Machine-learning estimates, not calculations

ML-estimated HSE predicts that an O interstitial defect paired with a Mn interstitial defect (O(i)–Mn(i)) in cubic diamond (C) has a complex binding energy (energy released on pairing) for Mn(i)^{2+} + O(i)^{0} -> (Mn(i)–O(i))^{2+} of 1.87 eV.